Surrogate-model predictions

ML-estimated r2SCAN+rVV10 gives the cubic HfRu(110)/monoclinic Nb2Se(100) interface a work of separation of 2.68 J/m². ML-estimated r2SCAN+rVV10 gives the cubic LaCd(100)/cubic LuIr2(111) interface a work of separation of 3.69 J/m².